Estimated by a model fitted to DFT

surrogate r2SCAN+rVV10 predicts that P4/mmm FeNi(101) on P-1 Mg2V2O7(001) (remark: this method failed a lab check: work of separation) has a work of separation of 1.21 J/m².